Approximate values: calculated results with some random noise added.

What does approximate r2SCAN give for the E$_{seg}$ per defect of a Σ27(115) grain boundary in Cu with its tight atom taken out, in a 3-fold cell? about -0.81 eV.
When interfacial P-site Sb in the In$_{0.5}$Al$_{0.5}$P/In$_{0.5}$Ga$_{0.5}$P(001) heterostructure (areal density 1.55 × 10¹⁴ cm⁻²) is treated with approximate HSE06, the segregation energy E$_{seg}$ from the In$_{0.5}$Ga$_{0.5}$P interior is -0.02 eV.
If approximate r2SCAN is used for substitutional Sb on the Si site at the GaP/Si(001) interface (areal density 1.69 × 10¹⁴ cm⁻²), the resulting energy with respect to the main interfacial site when replacing Si in the silicon interior is about -0.02 eV.
Note on interfacial As-site S in the Al$_{0.25}$Ga$_{0.75}$As/GaAs(001) heterostructure (areal density 1.56 × 10¹⁴ cm⁻²): segregation energy E$_{seg}$ from the GaAs interior with approximate HSE06 is -0.1 eV.
Estimated E$_b$ for ($\mathrm{V_{Al}}$–$\mathrm{V_{As}}$)$^{2-}$ from $\mathrm{V_{Al}}^{3-}$ + $\mathrm{V_{As}}^{+}$ (> 0 is attractive) for a vacancy of Al next to a vacancy of As in zinc-blende AlAs (F-43m) (remark: v_Al can rearrange into a lower defect) (approximate HSE06): about 2.48 eV.
Approximate r2SCAN+rVV10 with HSE06 band edges puts the valence band discontinuity ΔE$_v$ (positive if higher in Bi$_2$Te$_3$) for the MoSe$_2$/Bi$_2$Te$_3$ vdW heterojunction (remark: this method failed a lab check: barrier for holes) at about -0.23 eV.
The approximate r2SCAN peak energy of the highest guest-atom jump for vacancy-mediated C diffusion on the O sublattice in ZrO$_2$ (P2$_1$/c, monoclinic, neutral) is 2.7 eV.
Entry for H as an interstitial at the interface of In0.25Ga0.75As on GaAs(001) (1.56×10¹⁴ per cm²): approximate HSE06 energy change on moving from the main interface site to an interstitial site in the interface = -0.01 eV.
For vacancy-mediated Pt diffusion on the Ni sublattice in Ni (Fm$\bar{3}$m, fcc), the energy of vacancy formation expected from approximate r2SCAN is 1.8 eV.
At the approximate HSE06 level, the migration energy (E$_m$) parallel to [0 1 0] for diffusion of interstitial H in Ga$_2$O$_3$ (C2/m, β-phase, +1 charge state) is about 0.29 eV.
The approximate r2SCAN value of the segregation energy relative to bulk germanium for the Li interstitial at the interface between GaAs and the Ge(110) substrate (areal density 1.46 × 10¹⁴ cm⁻²) is about 0.0 eV.
The E$_b$ for ($\mathrm{F_{O}}$–$\mathrm{H_{i}}$)$^{2+}$ from $\mathrm{F_{O}}^{+}$ + $\mathrm{H_{i}}^{+}$ (> 0 is attractive) obtained with approximate PBE0 for F on O's site next to interstitial H in cubic Sc2O3 (Ia-3) is about -0.46 eV.
The predicted segregation energy relative to the bulk for carbon incorporated interstitially in an amorphous Ti$_{0.50}$Ge$_{0.50}$ film contacting Ge (site 1 of sample 2, with 3 titanium and 1 germanium neighbors), using approximate r2SCAN (VASP, relaxed), is about -0.59 eV.
